Predictions of a model fitted to DFT for known or invented materials

With ML-r2SCAN+U, we obtain for Ba2RuO6 [Cmcm, No. 63] a heat of formation of -1.86 eV/atom.
Calculations on glassy Al–Si–La–O–N (28.6 at.% Al, 9.7 at.% Si, 3.8 at.% La, 37.6 at.% O and 20.3 at.% N) with ML-DFT (r2SCAN) (remark: a learned potential made the glass) yield an energy of formation of -2.43 eV/atom.
With ML-r2SCAN+rVV10, we obtain for a (001) slab of HgCuTeS [Cmme, No. 67] a surface energy γ of 0.32 J/m².
With ML-DFT (r2SCAN), we obtain for Au4GaGe [P4/mmm, No. 123] a plasma frequency of 7.26 eV.
Calculations on Zn3In4FeCo18Pd6 [P4/mmm] with ML-DFT (r2SCAN) yield a bulk modulus B0 of 166 GPa.
With ML-DFT (r2SCAN), we obtain for NiHf/a-Al2O3 (remark: a learned potential made the glass; this method failed a lab check) an effective work function of the metal on the dielectric of 3.74 eV.
Calculations on TaN(10-11) [P-6m2]/tetragonal CdGeAs2(110) with ML-r2SCAN+rVV10 with HSE06 band edges (remark: this method failed a lab check) yield an n-SBH of 0.02 eV.
Calculations on the (11-20) surface of Sn3SbAs [R3m] with ML-r2SCAN+rVV10 yield a surface energy γ of 0.63 J/m².
Calculations on amorphous Zn66In30Ga4 oxide with ML-DFT (r2SCAN) (remark: a learned potential made the glass) yield a static dielectric constant of 13.7.
Calculations on Gd2Cu2As3O [P2_1/m, No. 11] with ML-DFT (r2SCAN) yield a G-modulus of 46.1 GPa.
With ML-hybrid DFT (HSE06), we obtain for BaMnO2 [I41/amd] a heat of formation of -2.24 eV/atom.
With ML-DFT (r2SCAN), we obtain for a dilute Zn impurity in body-centered cubic Pd a solution energy relative to the elemental solute of -1.52 eV.